Properties predicted by machine learning for real and hypothetical materials (not first-principles results)

ML-DFT (r2SCAN) run on TlAgMg2Se4 in I-42m, (102) surface finished: ionization potential = 5.8 eV
ML-DFT (r2SCAN) run on hexagonal Nb3YN6 (20-21) surface in P-6m2 finished: ionization potential = 5.0 eV
ML-DFT (r2SCAN) run on beta-NaFeO2-type InLiSe2 (100) surface finished: ionization potential = 6.1 eV
ML-r2SCAN+rVV10 run on orthorhombic CaGeO3 (011) surface in Pnma finished: ionization potential = 6.4 eV
ML-r2SCAN+rVV10 run on KGaOS in Cmc21, (010) surface finished: ionization potential = 4.8 eV
ML-DFT (r2SCAN) run on Ca2Ge3O8 in C2/m, (20-1) surface finished: ionization potential = 6.5 eV
ML-r2SCAN+rVV10 run on LuAlN2 in P63mc, (11-20) surface finished: ionization potential = 4.1 eV
ML-DFT (r2SCAN) run on SbOSe in C2/m, (001) surface finished: ionization potential = 5.1 eV